Estimated by a model fitted to DFT

formula & space group & case & functional & remark & result \\
\hline
rutile SnO2 & No. 136 & defect pair of a Ca dopant on a Sn site and a N dopant on an O site & ML-HSE & shallow levels aren't counted & trap level E_t − E_v (3+/2+) 1.19 eV \\
monoclinic HfO2 & P21/c & In on Hf's site next to La on Hf's site & ML-HSE & shallow levels aren't counted & trap level E_t − E_v (0/2-) 1.31 eV \\
cuprite (Cu2O) & - & defect pair of a N dopant on an O site and a Ni interstitial defect & ML-predicted HSE & shallow levels aren't counted & trap level E_t − E_v (+/0) 0.8 eV \\
2H-AlN & - & defect pair of an As dopant on an Al site and a C interstitial defect & estimated HSE & shallow levels aren't counted & trap level E_t − E_v (2+/+) 1.97 eV \\